A fitted model's guesses for materials that may not exist:

When P in Cu at 900 K is calculated with ML-r2SCAN, the Gibbs free energy of grain boundary segregation is -0.83 eV. When Y in Ag at 550 K is calculated with ML-r2SCAN, the Gibbs free energy of grain boundary segregation is -0.42 eV.